{"compound": "NdTiFe4B4", "space_group": "#123", "method": "ML-r2SCAN meta-GGA", "density [g/cm³]": 6.64}
{"compound": "KLiB2Cl8", "space_group": "R-3", "method": "ML-r2SCAN+rVV10 shifted to the HSE06 gap", "direct absorption at 589 nm [per μm]": 0.0}